# Output of a DFT surrogate for real and hypothetical materials (not calculations)

Within ML-r2SCAN+rVV10, amorphous MgO/In2O3-doped ZnO (14.7 mol% MgO and 5.3 mol% In2O3) (remark: a learned potential made the glass) is found to have a per-atom formation energy of -1.72 eV/atom. Within ML-r2SCAN+rVV10, amorphous Bi2O3-Ta2O5-ZnO (29.8 mol% Ta2O5 and 24.6 mol% ZnO, balance Bi2O3) (remark: a learned potential made the glass) is found to have a per-atom formation energy of -2.10 eV/atom. Within ML-r2SCAN+rVV10, amorphous Hf0.38Al0.36P0.26O1.37N0.39 (remark: a learned potential made the glass) is found to have a per-atom formation energy of -2.79 eV/atom. Within ML-r2SCAN+rVV10, amorphous Al51N49 (ρ = 1.536 g/cm³) (remark: a learned potential made the glass) is found to have a per-atom formation energy of -1.22 eV/atom.